These calculated values have been blurred a little, so none is exact

wurtzite AlN, 1NN complex of substitutional Be on the Al site with Sc substituting for Al
functional: approximate HSE06
pair binding energy for a Fermi level at the valence band's top: 0.15 eV

monoclinic ZrO2, substitutional Hf on the Zr sublattice beside a Ge atom occupying a Zr site
functional: approximate HSE06
binding energy (positive if they attract) (Fermi level at mid-gap): 0.05 eV